{"formula": "scandium oxide (Sc16O15)", "sg": "R-3m, no. 166", "case": "(0001) facet", "xc": "ML-r2SCAN", "workfunction [eV]": 3.93}
{"formula": "Ca2GeO4", "sg": "C2/m, no. 12", "xc": "ML-r2SCAN", "isotopically pure average lattice thermal conductivity at 300 K (r2SCAN, BTE) [W/mK]": 5.7}
{"formula": "Ba-La-In compound BaLa3In2", "sg": "Pmc2_1, no. 26", "xc": "ML-r2SCAN", "predicted energy gap [eV]": 0.00}
{"formula": "Pb2Ti3O8", "sg": "C2/m", "case": "C on Pb's site", "xc": "an ML model of the study of a defect (r2SCAN+rVV10, against HSE06's band edges)", "remark": "further charges may be stable", "defect formation energy E_f (E_F at midgap, most favorable chemical potentials) [eV]": 2.22}
{"formula": "Y6Mo3PC4Se3", "sg": "P6_3mc, no. 186", "xc": "ML-r2SCAN+rVV10", "ΔE_f [eV atom⁻¹]": -1.11}
{"formula": "PdCoO2/AlSb(001) metal-semiconductor junction", "xc": "ML-r2SCAN", "interface energy per unit area [J m⁻²]": -4.21}
{"formula": "CdIn2GeP4", "sg": "I-4, no. 82", "xc": "ML-r2SCAN+rVV10", "effective mass of holes [mₑ]": 0.43}
{"formula": "a-HfNb (atomic ratio Hf:Nb = 56:44, 1.839 g/cm3)", "xc": "ML-r2SCAN+rVV10", "remark": "a learned potential made the glass", "Young modulus [GPa]": 80}
{"formula": "Ag(001)/S-terminated Ti2SC(0001)", "xc": "ML-r2SCAN+rVV10", "remark": "this method failed a lab check", "separation work [J m⁻²]": 1.55}
{"formula": "Cr", "sg": "Im-3m", "case": "dilute W solute", "xc": "ML-r2SCAN", "heat of solution ΔH_sol from the pure element [eV]": 0.78}
{"formula": "NaRbSrBr4", "sg": "Imma", "xc": "ML-r2SCAN+rVV10", "effective mass of holes [mₑ]": 3.21}
{"formula": "amorphous Si59Al35Ti6 oxynitride with 30% N", "xc": "ML-r2SCAN with HSE06's shift", "remark": "a learned potential made the glass; this method failed a lab check", "predicted optical band gap (Tauc) [eV]": 3.95}
{"formula": "Tl2TcBr5Cl", "sg": "I4mm, no. 107", "xc": "ML-HSE06", "predicted energy gap [eV]": 2.40}
{"formula": "Hf3As2Se9", "sg": "P31m, no. 157", "case": "(21-30) facet, from the bulk band edges", "xc": "ML-r2SCAN", "valence band maximum below the vacuum level [eV]": 5.55}
{"formula": "indium tantalum sulfide (InTaS4)", "sg": "P-3m1, no. 164", "xc": "ML-r2SCAN+rVV10", "modulus of elasticity in shear [GPa]": 23.5}
{"formula": "non-crystalline Zn19.1Ba9.1Nb7.1Sn6.2O58.4", "xc": "ML-r2SCAN+rVV10", "remark": "a learned potential made the glass", "Young modulus [GPa]": 74}